Approximate values: calculated results with some random noise added.

[approximate DFT-HSE06] The complex binding energy (positive if bound) for neutral pair from neutral constituents for Si substituting for In neighboring Be substituting for Ga in CuAu-I ordered GaInAs₂ (P4̄m2, #115, long-range-ordered alloy) is 1.0 eV.
Our approximate DFT-HSE06 estimate of the complex binding energy (positive if bound) for neutral pair from neutral constituents for a vacancy on the Y sublattice neighboring F substituting for O in cubic Y₂O₃ (Ia3̄, #206) is 4.27 eV.
In approximate DFT-HSE06, the complex binding energy (positive if bound) for neutral pair from neutral constituents associated with Lu on Hf's site next to Sr on Hf's site in monoclinic HfO2 (P21/c) (remark: the host may rearrange around Lu_Hf–Sr_Hf(0); the host may rearrange around Sr_Hf(0)) is about 0.8 eV.
If approximate DFT-HSE06 is used for a vacancy on the La sublattice neighboring Mg substituting for Al in rhombohedral AlLaO₃ (remark: the host may rearrange around Mg_Al–v_La(0)), the resulting complex binding energy (positive if bound) for neutral pair from neutral constituents is 1.08 eV.
Approximate DFT-HSE06 complex binding energy (positive if bound) for neutral pair from neutral constituents for Ge on Y's site next to a vacancy of O in cubic Y2O3 (Ia-3): about 2.52 eV.
System: Cl on O's site next to a vacancy of Cu in Cu2O (Pn-3m) (remark: the host may rearrange around v_Cu(0)); functional: approximate DFT-HSE06; complex binding energy (positive if bound) for neutral pair from neutral constituents: 2.71 eV.
For C substituting for O neighboring As substituting for Si in alpha-quartz SiO₂ (remark: As_Si–C_O can rearrange into a lower defect), approximate DFT-HSE06 gives the complex binding energy (positive if bound) for neutral pair from neutral constituents as 2.8 eV.
For C on N's site next to O on N's site in wurtzite AlN (P63mc), the complex binding energy (positive if bound) for neutral pair from neutral constituents at the approximate DFT-HSE06 level of theory is about 4.19 eV.
Approximate DFT-HSE06 complex binding energy (positive if bound) for neutral pair from neutral constituents for Nb substituting for Ti neighboring Mg substituting for Ti in rutile (TiO₂) (remark: sensitive to the host's soft mode): 2.7 eV.
With approximate DFT-HSE06, the complex binding energy (positive if bound) for neutral pair from neutral constituents for a Fe interstitial neighboring substitutional In in diamond cubic Si (Fd3̄m, #227) is 1.01 eV.
Approximate DFT-HSE06 | substitutional Sn neighboring substitutional Pt in c-Si | complex binding energy (positive if bound) for neutral pair from neutral constituents | about 0.6 eV
